* 1L BiOBr on a Pt (110) electrode: ML-r2SCAN+rVV10 with HSE06 band edges (remark: this method failed a lab check) electron Schottky barrier -0.24 eV
* Ga3Se4 (P-43m), (100) surface: ML-DFT (r2SCAN) electron work function 4.56 eV
* CaScFe2SiO7 (Pnma): ML-r2SCAN+U effective mass of a hole (m*h) 20.3 m_e
* aluminium (Al) (P63/mmc), Hf as a dilute alloying solute: ML-DFT (r2SCAN) enthalpy of solution from the pure element -1.00 eV
* BaRaTi2V4O16 (P3m1), paired Ti-on-V and V-on-Ti antisites, charge: 0: ML-DFT (r2SCAN) formation energy of a close antisite pair 1.14 eV
* KTmTe2 (R-3m): ML-DFT (r2SCAN) static k value 11.6
* Fm-3m RbBr (100) contacted by Pm-3m CuAu3 (111): ML-r2SCAN+rVV10 with HSE06 band edges (remark: this method failed a lab check) electron Schottky barrier 2.70 eV
* Ag7Au3Zn (P3m1), neutral silver vacancy defect (Vac_Ag), Ag-rich conditions: ML-DFT (r2SCAN) ΔEf 0.48 eV
* Hf in Cu at 750 K: ML-DFT (r2SCAN) grain boundary segregation free energy -0.83 eV
* monolayer SnS on NiAl(110): ML-r2SCAN+rVV10 unrelaxed work of adhesion 1.08 J/m2
* a-SiYLaOx (Si:Y:La = 52:29:19): ML-DFT (r2SCAN) (remark: a learned potential made the glass) DC dielectric constant 11.7
* Zr3Au8Al3 (Immm): ML-DFT (r2SCAN) E_f -0.52 eV atom⁻¹
* Lu2BeO4 (Fd-3m), paired Lu-on-Be and Be-on-Lu antisites, charge: 0: ML-r2SCAN+U formation energy of a close antisite pair 1.23 eV
* AlGaN2 (0001)–ZrH interface: ML-r2SCAN with HSE06 band edges (remark: this method failed a lab check) electron Schottky barrier 1.03 eV
* amorphous Sc57Si30Ti13 oxide: ML-hybrid DFT (HSE06) (remark: a learned potential made the glass) predicted band gap Eg including band-tail states 4.71 eV
* Ca3Y3Zn2Cl3O20 (P21/c), (001) surface: ML-DFT (r2SCAN) ionization potential 6.48 eV